# ML estimates

Crystal  Functional  Remark  Work of adhesion Wad for rigid separation [J/m²]
Pt3Sb gate on ZrO2  ML-r²SCAN  a learned potential made the glass  0.61
Pt3Cr gate on Al2O3  ML-r²SCAN  a learned potential made the glass  1.62
CaTi on amorphous HfO2  ML-r²SCAN  a learned potential made the glass  3.20
crystalline Cr3Ti gate on Al2O3, with 2 interfacial O atoms per nm²  ML-r²SCAN  a learned potential made the glass  3.11
Fe3Sn gate on Al2O3  ML-r²SCAN  a learned potential made the glass  0.39
Sn gate on HfSiO4  ML-r²SCAN  a learned potential made the glass  0.26
GaNi on amorphous HfSiO4  ML-r²SCAN  a learned potential made the glass  0.41
WSn gate on ZrO2  ML-r²SCAN  a learned potential made the glass  0.46
crystalline TaZrC2 on amorphous ZrO2 with 4.5 O/nm² between them  ML-r²SCAN  a learned potential made the glass  3.70
Zn gate on SiO2  ML-r²SCAN  a learned potential made the glass  0.21
crystalline Nb3Ru on amorphous ZrO2 with 7 O/nm² between them  ML-r²SCAN  a learned potential made the glass  3.05
CdHf gate on ZrO2, with 4.5 interfacial O atoms per nm²  ML-r²SCAN  a learned potential made the glass  3.79
crystalline Zr3Mo gate on HfSiO4  ML-r²SCAN  a learned potential made the glass  2.96
crystalline WZrC2 gate on Al2O3  ML-r²SCAN  a learned potential made the glass  1.44
crystalline W3TaN4 gate on Al2O3, with 4.5 interfacial O atoms per nm²  ML-r²SCAN  a learned potential made the glass  3.49
HfMo gate on Al2O3  ML-r²SCAN  a learned potential made the glass  3.45
AgIn on amorphous HfSiO4  ML-r²SCAN  a learned potential made the glass  0.23
crystalline TaW on amorphous ZrO2  ML-r²SCAN  a learned potential made the glass  3.58
crystalline Ru3Ta on amorphous ZrO2 with 2 O/nm² between them  ML-r²SCAN  a learned potential made the glass  2.98
crystalline Sn3Ta gate on HfO2, with 4.5 interfacial O atoms per nm²  ML-r²SCAN  a learned potential made the glass  2.24
crystalline Ta3NbC4 gate on ZrO2  ML-r²SCAN  a learned potential made the glass  2.01
largely disordered BeW gate on ZrO2, with 4.5 interfacial O atoms per nm²  ML-r²SCAN  a learned potential made the glass  3.20
MnTa on amorphous Al2O3 with 7 O/nm² between them  ML-r²SCAN  a learned potential made the glass  2.14
crystalline V3HfN4 gate on HfSiO4  ML-r²SCAN  a learned potential made the glass  1.19
ZrPd on amorphous ZrO2  ML-r²SCAN  a learned potential made the glass  3.50
Cr3Mo on amorphous ZrO2  ML-r²SCAN  a learned potential made the glass  3.18
crystalline IrNi on amorphous ZrO2  ML-r²SCAN  a learned potential made the glass  1.62
RhZr gate on SiO2  ML-r²SCAN  a learned potential made the glass  2.10
Ti3Ta gate on HfSiO4  ML-r²SCAN  a learned potential made the glass  3.16
largely disordered PdY gate on SiO2  ML-r²SCAN  a learned potential made the glass  2.97
crystalline Nb3Pd on amorphous HfSiO4  ML-r²SCAN  a learned potential made the glass  2.11
crystalline Hf3Zn gate on HfO2  ML-r²SCAN  a learned potential made the glass  3.86